Machine-learning estimates, not calculations

{"formula": "wurtzite AlN", "case": "Li on Al's site next to a vacancy of Al", "xc": "estimated HSE06", "remark": "shallow levels aren't counted", "location of ε(0/-1) above the valence band edge [eV]": 1.67}
{"formula": "4H-SiC", "case": "substitutional O on the Si sublattice beside I substituting for Si", "xc": "ML-estimated HSE06", "remark": "shallow levels aren't counted", "+1/0 charge-state transition energy above the VBM [eV]": 2.27}
{"formula": "polar orthorhombic HfO2", "case": "complex of C on the O site and a Na interstitial", "xc": "estimated HSE06", "remark": "shallow levels aren't counted", "thermodynamic +7/+5 level above the valence band [eV]": 2.14}
{"formula": "rock-salt MgO", "case": "complex of P on the Mg sublattice and Sc at a site normally held by Mg at nearest-neighbour separation", "xc": "surrogate HSE06", "remark": "shallow levels aren't counted", "-2/-3 ionization level above the VBM [eV]": 6.25}
{"formula": "m-ZrO2", "case": "Si on Zr's site next to interstitial Cr", "xc": "ML-estimated HSE06", "remark": "shallow levels aren't counted", "E(0/-1) − E_VBM [eV]": 4.54}
{"formula": "α-Al2O3", "case": "lithium substituting for aluminum paired with a potassium interstitial", "xc": "ML-estimated HSE06", "remark": "shallow levels aren't counted", "transition level above valence band (+1/0) [eV]": 0.99}
{"formula": "rutile SnO2", "case": "substitutional cadmium on the tin sublattice beside barium replacing a tin atom", "xc": "surrogate HSE06", "remark": "shallow levels aren't counted", "E(+1/0) − E_VBM [eV]": 0.37}